Estimates from a network trained on simulations for known or invented materials (not first-principles results)

Crystal & Method & Interface energy E_int [J m-2] \\
\hline
AuGa2 on top of BAs(001) & ML-r²SCAN & 0.64 \\
MgAg on top of GaAs(001) & ML-r²SCAN & 0.50 \\
TiCu on GaP(110) & ML-r²SCAN & -0.46 \\
RhSb on top of AlN(0001) & ML-r²SCAN & 2.32 \\
ZrNi on GaP(001) & ML-r²SCAN & -0.49 \\
ScB2 on Ga2AsP(110) & ML-r²SCAN & 0.90 \\
TaB2 on top of F-terminated diamond(111) & ML-r²SCAN & -3.77 \\
Nb3Ga2 on top of AlGaSb2(110) & ML-r²SCAN & 1.13 \\
TiSi2 on top of CdSe(000-1) & ML-r²SCAN & 0.55 \\
Cr3Ge on top of 6H-SiC(0001) & ML-r²SCAN & 2.49 \\
RhO2 on top of AlGaAs2(001) & ML-r²SCAN & -4.98 \\
ScSn2 on top of ZnO(0001) & ML-r²SCAN & -3.34 \\